- amorphous Nb₂₇.₄Ta₁.₁O₇₁.₄: ML-r²SCAN (remark: a learned potential made the glass) static dielectric constant 24.6
- amorphous Al–Y–Ca–O–N (30.9 at.% Al, 10.1 at.% Y, 5.1 at.% Ca, 28.6 at.% O and 25.3 at.% N): ML-r²SCAN (remark: a learned potential made the glass) static dielectric constant 12.7
- amorphous Si–Te–Y–O–N (16.2 at.% Si, 14.1 at.% Te, 4.9 at.% Y, 58.3 at.% O and 6.5 at.% N): ML-r²SCAN (remark: a learned potential made the glass) static dielectric constant 10.9
- amorphous Sn₁₉.₄Al₁₂Si₃.₉O₆₄.₇: ML-r²SCAN (remark: a learned potential made the glass) static dielectric constant 11.6
- amorphous Al₂₆Ti₈.₇Zr₃O₆₂.₃: ML-r²SCAN (remark: a learned potential made the glass) static dielectric constant 13.4
- amorphous Zr₂₅.₂Nb₄.₃La₃.₇O₆₆.₈: ML-r²SCAN (remark: a learned potential made the glass) static dielectric constant 24.3
- amorphous Ga₁₃.₅Hf₁₁.₄Sn₁₀.₇O₆₄.₄: ML-r²SCAN (remark: a learned potential made the glass) static dielectric constant 14.7
- amorphous Zn49Sn26Ag25 oxide: ML-r²SCAN (remark: a learned potential made the glass) static dielectric constant 15.0
- amorphous Sn61Ga17In13Zn9 oxide: ML-r²SCAN (remark: a learned potential made the glass) static dielectric constant 14.4
- amorphous Hf₁₄.₆P₁₃.₄Ti₃.₁O₆₈.₉: ML-r²SCAN (remark: a learned potential made the glass) static dielectric constant 10.4
- amorphous TaAsP (atomic ratio Ta:As:P = 26:26:48): ML-r²SCAN (remark: a learned potential made the glass) static dielectric constant 18.2
- amorphous Ti35Si32Bi33 oxynitride with 50% N: ML-r²SCAN (remark: a learned potential made the glass) static dielectric constant 22.3
- amorphous In₂₄.₃Ge₇.₉Si₅.₂O₆₂.₆: ML-r²SCAN (remark: a learned potential made the glass) static dielectric constant 12.6
- amorphous Ta₂₄.₈Si₄.₄O₇₀.₈: ML-r²SCAN (remark: a learned potential made the glass) static dielectric constant 15.4
- amorphous Si–Ba–O–N (37.9 at.% Si, 4.2 at.% Ba, 13.9 at.% O and 44 at.% N): ML-r²SCAN (remark: a learned potential made the glass) static dielectric constant 8.7
- amorphous InTeSe (atomic ratio In:Te:Se = 53:16:31): ML-r²SCAN (remark: a learned potential made the glass) static dielectric constant 25.5
- amorphous Cr85Zr11La4 oxide: ML-r²SCAN (remark: a learned potential made the glass) static dielectric constant 12.0
- amorphous Si38Zr31Ba17Hf14 oxynitride with 29% N: ML-r²SCAN (remark: a learned potential made the glass) static dielectric constant 14.7
- amorphous Si60H22N18 at 2.395 g/cm³: ML-r²SCAN (remark: a learned potential made the glass) static dielectric constant 12.9
- amorphous Al₁₄.₉Hf₁₂.₃La₅.₈Ta₃.₃O₆₃.₈: ML-r²SCAN (remark: a learned potential made the glass) static dielectric constant 16.1
- amorphous FeYSiAs (atomic ratio Fe:Y:Si:As = 54:8:30:8): ML-r²SCAN (remark: a learned potential made the glass) static dielectric constant 15.2
- amorphous In₁₃.₅Ge₁₁.₄Zr₁₀.₇O₆₄.₄: ML-r²SCAN (remark: a learned potential made the glass) static dielectric constant 15.1
- amorphous Si55Sr30Ti15 oxide: ML-r²SCAN (remark: a learned potential made the glass) static dielectric constant 8.8
- amorphous InGeSe (atomic ratio In:Ge:Se = 18:9:73): ML-r²SCAN (remark: a learned potential made the glass) static dielectric constant 13.6
- amorphous Ta79Zn21 oxide: ML-r²SCAN (remark: a learned potential made the glass) static dielectric constant 18.5
- amorphous B0.32Ca0.31Si0.3La0.07O1.495: ML-r²SCAN (remark: a learned potential made the glass) static dielectric constant 8.3
- amorphous Y₂₅.₁Si₈.₆Zr₃.₈O₆₂.₅: ML-r²SCAN (remark: a learned potential made the glass) static dielectric constant 15.7
- amorphous SiPSe (atomic ratio Si:P:Se = 14:45:41): ML-r²SCAN (remark: a learned potential made the glass) static dielectric constant 8.2
- amorphous Zr64Hf19Mg17 oxide: ML-r²SCAN (remark: a learned potential made the glass) static dielectric constant 21.6
- amorphous Al–Sr–O–N (38.8 at.% Al, 2.9 at.% Sr, 52.4 at.% O and 5.8 at.% N): ML-r²SCAN (remark: a learned potential made the glass) static dielectric constant 9.0
- amorphous Sn77Si17Ga6 oxide: ML-r²SCAN (remark: a learned potential made the glass) static dielectric constant 12.7
- amorphous Si₂₄.₂Ca₁₃.₆O₆₂.₁: ML-r²SCAN (remark: a learned potential made the glass) static dielectric constant 7.19